Formula  Symmetry  System  Functional  Percentage contribution of tunneling to thermal conductivity
K12Zr3Be4Zn2Te18  Cc  at 300 K  ML-r²SCAN+rVV10  33.0
Cs3Ag3As2  R-3m  at 300 K  ML-r²SCAN+rVV10  17.9
RaMn2P2  I4/mmm  at 300 K  ML-DFT (r2SCAN)  1.1
YSeF  Pnma  at 300 K  ML-r²SCAN+rVV10  5.1
RaAuF5  P-1  at 300 K  ML-DFT (r2SCAN)  20.5
Y3CuGeS7  P6_3  at 300 K  ML-DFT (r2SCAN)  10.8
RhTeF  P3m1  at 300 K  ML-r²SCAN+rVV10  0.5
Ca2ScSbO6  P2_1/c  at 300 K  ML-DFT (r2SCAN)  8.2
SrSi(BO3)2  R-3c  at 300 K  ML-DFT (r2SCAN)  4.0
FeCo2SbO6  R3  at 300 K  ML-r²SCAN+U  2.7
NaHoS2  R-3m  at 300 K  ML-DFT (r2SCAN)  1.9
Ba2GeO2S2  P2_1/m  at 300 K  ML-DFT (r2SCAN)  6.2
Li2TiO3  Cmc2_1  at 300 K  ML-DFT (r2SCAN)  3.2
Cr2WO6  P-31m  at 300 K  ML-r²SCAN+U  1.1
CaAs2O4  P4_2/mbc  at 300 K  ML-DFT (r2SCAN)  12.3
SrZnFeF6  P-31c  at 300 K  ML-r²SCAN+U  19.6
SeO3  Pnma  at 300 K  ML-DFT (r2SCAN)  3.4
Sr4ErLu3O12  P2_1/c  at 300 K  ML-r²SCAN+U  15.3
Ca3Sc4O9  Amm2  at 300 K  ML-DFT (r2SCAN)  24.2
Al6(BO3)5Cl3  P63/m  at 300 K  ML-DFT (r2SCAN)  6.9
Cu2WSe4  P-42m  at 300 K  ML-r²SCAN+rVV10  1.5
Cr4Pd3Pt3O16  C2/m  at 300 K  ML-r²SCAN+U  1.1
KCa2IO6  P2_1/c  at 300 K  ML-DFT (r2SCAN)  20.9
CuMg2F6  P4_2/mnm  at 300 K  ML-r²SCAN+U  8.6
HgZnO2  R-3m  at 300 K  ML-DFT (r2SCAN)  3.3
Ra4Fe2BrO6F  P4/nmm  at 300 K  ML-r²SCAN+U  10.2
Ba5Ag2N4  Cmce  at 300 K  ML-DFT (r2SCAN)  30.7
In3LuO6  R-3  at 300 K  ML-DFT (r2SCAN)  4.2
Sr3TiSn2Te3O18  P1  at 300 K  ML-DFT (r2SCAN)  12.2
Ca3AlO3Cl3  Pnma  at 300 K  ML-DFT (r2SCAN)  39.5
FePH2SO8  P-1  at 300 K  ML-DFT (r2SCAN)  17.2
AlPTe3  P-31m  at 300 K  ML-r²SCAN+rVV10  5.9